Machine-learning estimates, not calculations

[surrogate r2SCAN+rVV10] hexagonal Hf5Ge3(10-10)/rhombohedral Cs2O(10-14) (remark: this method failed a lab check: work of separation): work of separation = 1.91 J/m²